Crystal; Symmetry; Case; Method; Remark; Result
PdTe2/GaN (000-1) metal-semiconductor junction; -; -; ML-r2SCAN; -; interface energy 1.44 J m-2
In0.125Ga0.875As0.6875Sb0.3125–Al0.1875Ga0.8125As0.0625P0.9375 heterointerface, pseudomorphic on GaAs(001); -; -; ML-HSE06 + spin-orbit coupling; this method failed a lab check; Ec(Al0.1875Ga0.8125As0.0625P0.9375) - Ec(In0.125Ga0.875As0.6875Sb0.3125) 0.05 eV
cubic MgAu4Ga; F-43m; -; ML-r2SCAN; -; electrical resistivity at 300 K 34.6 μΩ cm
monoclinic SnMo2O7; P2/c; Al incorporated on the Sn sublattice (Al_Sn); ML-r2SCAN+rVV10 with HSE06 band edges; further charges may be stable; E(−/0) - E_VBM 1.45 eV
1L GaS/Re (10-10) interface; -; -; ML-r2SCAN+rVV10; -; unrelaxed work of separation W_sep 1.67 J m-2
Ta0.59Te0.31Al0.1O2.25 glass; -; -; ML-HSE06; a learned potential made the glass; predicted electronic gap counting tail states 4.14 eV
Ni3Sn4 on Ga2AsP(001); -; -; ML-r2SCAN; -; interface energy 0.92 J m-2
H17N16ClO; P2/c; -; ML-r2SCAN+rVV10; -; CBM effective mass 5.2 m₀
Ac7AgH7I15Br; P63/mmc; (10-11) surface; ML-r2SCAN+rVV10; -; IP 5.30 eV
Ti0.7Ta0.17Y0.13O2.02 glass; -; -; ML-r2SCAN+rVV10; a learned potential made the glass; elastic modulus (E) 117 GPa
monoclinic MnCo6Cu3Se10; P2/m; -; ML-r2SCAN; -; electrical resistivity at 300 K 87 μΩ cm
trigonal Mn5TeCl9; P-3m1; -; ML-r2SCAN; -; predicted energy band gap 1.27 eV
hexagonal YbAgBi; P63mc; -; ML-r2SCAN; -; shear modulus 23.8 GPa
tetragonal CaScPt; P4/nmm; (001) face; ML-r2SCAN; -; surface energy 0.59 J m-2
orthorhombic Y2Ni3In5; Ibam; -; ML-r2SCAN; -; plasma energy 3.27 eV
HfNb on amorphous Al2O3 with 7 O/nm² between them; -; -; ML-r2SCAN; "a learned potential made the glass; this method failed a lab check"; Φm,eff 3.61 eV
cubic Rb4Bi4PtAu6; Pm-3m; (100) face; ML-r2SCAN; -; E_ads of CO (r2SCAN) -1.02 eV
1L arsenene/Ru (10-11) interface; -; -; ML-r2SCAN+rVV10 with HSE06 band edges; this method failed a lab check; electron injection barrier 0.92 eV
RbNdO2 (10-14) (R-3m)/SrSe (100) (Fm-3m) heterointerface; -; -; ML-r2SCAN+rVV10 with HSE06 band edges; 4f levels left out; Ev(RbNdO2) - Ev(SrSe) -1.00 eV
Si0.34375Ge0.65625–In0.5625Ga0.4375As0.3125P0.6875 heterointerface, pseudomorphic on AlAs0.5625P0.4375(001); -; -; ML-HSE06 + spin-orbit coupling; this method failed a lab check; Ec(In0.5625Ga0.4375As0.3125P0.6875) - Ec(Si0.34375Ge0.65625) -0.01 eV
amorphous Fe45B25P17Bi13 oxide; -; -; ML-r2SCAN with HSE06's shift; "a learned potential made the glass; this method failed a lab check"; predicted Tauc-plot optical bandgap 4.17 eV
amorphous Y54Si46 oxide; -; -; an ML model of a learned potential; -; mass density ρm 4.00 g/cm³
orthorhombic Co2(SeO3)F2; Pnma; (021) face, from the bulk band edges; ML-r2SCAN+U; -; IP 6.89 eV
monoclinic Tc6Ni3PdN2; P21; neutral N vacancy (V_N), under nitrogen-rich conditions; ML-r2SCAN; -; energy of formation 1.32 eV
orthorhombic NaZnAl2N3; Pnc2; -; ML-r2SCAN; -; predicted energy band gap 2.26 eV
rhombohedral Ac8Bi3Ir4Rh2I4; R3m; -; ML-r2SCAN+D4; -; E_f -1.10 eV/atom
Pd(111) on Ta2O5(110) (B-type pentoxide structure); -; -; ML-r2SCAN+rVV10 with HSE06 band edges; -; electron injection barrier 2.46 eV
Si0.86La0.09P0.05Ox glass; -; -; ML-r2SCAN with HSE06's shift; "a learned potential made the glass; this method failed a lab check"; predicted Tauc-plot optical bandgap 6.79 eV
Na3SbSe4; Fdd2; -; ML-r2SCAN+rVV10; -; E_f -0.88 eV/atom
orthorhombic La2Ir2Ga; Cmce; (021) face; ML-r2SCAN; -; E_vac − EF 2.56 eV
cubic Rb3MnS4; I-43m; -; ML-HSE06; -; predicted energy band gap 1.59 eV
monoclinic CsAg2I3; P21; -; ML-HSE06; -; predicted energy band gap 3.27 eV